Estimated by a model fitted to DFT

I4/mmm Y2BiO2(101) on P6/mmm Li3N(10-10) by ML-estimated r2SCAN+rVV10 (remark: this method failed a lab check: work of separation) → work of separation (WoS) 1.6 J m⁻²
cubic LaPb3(100)/rhombohedral AlF3(01-12) stack by ML-estimated r2SCAN+rVV10 (remark: this method failed a lab check: work of separation) → work of separation (WoS) 0.7 J m⁻²
hexagonal Mg3BN3(10-10)/cubic BN(110) stack by ML-estimated r2SCAN+rVV10 → work of separation (WoS) 1.2 J m⁻²
interface between Pb(111) and LiCl(001) (rock salt structure) by ML-estimated r2SCAN+rVV10 (remark: this method failed a lab check: a work of adhesion's change between two substrates) → interfacial cleavage energy 0.3 J m⁻²
orthorhombic MoO3(100)/trigonal BaMg2P2(0001) stack by ML-estimated r2SCAN+rVV10 → work of separation (WoS) 1 J m⁻²
hexagonal Ho(0001)/rhombohedral RbHoS2(11-20) stack by ML-estimated r2SCAN+rVV10 (remark: this method failed a lab check: work of separation) → work of separation (WoS) 1.3 J m⁻²
cubic Pt(111)/tetragonal BaNb4O6(001) stack by ML-estimated r2SCAN+rVV10 → work of separation (WoS) 2.2 J m⁻²
orthorhombic Ni2Ge(100)/orthorhombic V2C(110) stack by ML-estimated r2SCAN+rVV10 → work of separation (WoS) 4.6 J m⁻²